## YAlO3(100) [Pnma] on AlInP2(100) [P-4m2] [zincblende (110)]
ML-r2SCAN+rVV10 with HSE06 band edges results
band offset VBM(YAlO3) − VBM(AlInP2): -3.20 eV

## C14H20O2S (P1, #1)
ML-DFT-HSE06 results
formation energy: -0.18 eV per atom

## CaAg2In5 (001) surface (Immm, #71)
ML-DFT-r2SCAN results
E_surf: 0.58 J/m^2

## Y5Ta2Sn4Se9 (I4mm)
ML-DFT-r2SCAN results
direction-averaged coefficient of linear thermal expansion (CLTE) at room temperature: 11.2 ×10⁻⁶ K⁻¹

## amorphous S-Sb-As-Ga (22 at.% Sb, 20 at.% As and 10 at.% Ga, balance S)
ML-r2SCAN+D3 results
remark: a learned potential made the glass
predicted electronic gap not counting tail states: 1.55 eV

## YTh3C2As2 (C2, #5)
ML-DFT-r2SCAN results
predicted E_gap: 0.00 eV

## ZrHf5N4 (100) surface (C2/m, #12)
ML-DFT-r2SCAN results
E_surf: 1.80 J/m^2

## Mg5ZnS6 (I4132, #214)
ML-DFT-r2SCAN results
remark: without LO-TO splitting
ω_max(Γ): 347 cm-1

## amorphous Hf54W21Ta16Ti9 oxide
ML-r2SCAN+rVV10 results
remark: a learned potential made the glass
Young's modulus E: 96 GPa

## Ti9Zn6Fe3Pt (P4/mbm, #127)
ML-DFT-r2SCAN results
formation energy: -0.28 eV per atom

## RuAl(110) on CeO2(111) (fluorite structure)
ML-r2SCAN+rVV10 with HSE06 band edges results
Ec − EF at the interface: 0.76 eV

## NiCr2O7 (P-1)
ML-r2SCAN+U results
shear modulus G: 21.1 GPa

## Cu5Sr (Cmmm, #65), Cu–Sr antisite pair, charge: 0
ML-DFT-r2SCAN results
E_f (close antisite pair): 2.47 eV

## amorphous SiAlON (24.6 at.% Si, 11.1 at.% Al, 61.1 at.% O and 3.2 at.% N)
ML-r2SCAN with HSE06's shift results
remark: a learned potential made the glass; this method failed a lab check
predicted optical band gap Eg from the Tauc plot: 6.37 eV

## TiIrCu (001) surface (Cmcm, #63)
ML-DFT-r2SCAN results
WF: 4.52 eV

## amorphous Te-Ge-S (33 at.% Ge and 8 at.% S, balance Te)
ML-r2SCAN+rVV10 results
remark: a learned potential made the glass
mass per unit volume: 5.16 g/cc